RbYS2 in R-3m, Ir substitutional on Y (IrY) | ML-DD-RSH-CAM (remark: further charges may be stable) | charge-state transition level (+/0) referenced to the VBM: 1.38 eV
Tl2ZrO3(110) slab in C2/c | ML-r²SCAN | surface energy γ: 0.21 J m-2
Bi6Si3TeO18 in P1, Te vacancy defect (VTe), optimal growth conditions for forming the defect | ML-r2SCAN with HSE06 band edges (remark: further charges may be stable) | formation energy ΔEf with the Fermi level at the center of the bandgap: 5.24 eV
Ni (nickel) in P6/mmm, dilute limit of Al doping | ML-r²SCAN | dissolution energy from the elemental solute: -1.47 eV
Hg2ZnSe2S in P2_1 | ML-r2SCAN+rVV10 | ΔEf: -0.41 eV per atom
La3ScO6 in R-3 | ML-HSE | ε(0): 17.5
Ti2BeAl6Ga4O20 in Pm | ML-r2SCAN+U | predicted band gap Eg: 3.39 eV
glassy Si-K-O-N (cation ratio Si:K = 84:16, N/(N+O) = 0.74) | ML-r2SCAN+rVV10 (remark: a learned potential made the glass) | density: 2.87 g/cm³